According to ML-r2SCAN+rVV10, Cs₂HAcCl₆ (space group Fm3̄m, #225) has a modulus of rigidity (G) of 8.7 GPa.

According to ML-r2SCAN+U, SrV2O6 (space group P42/mnm) (at 300 K) has an isotopically pure lattice thermal conductivity of 2.04 W m⁻¹ K⁻¹.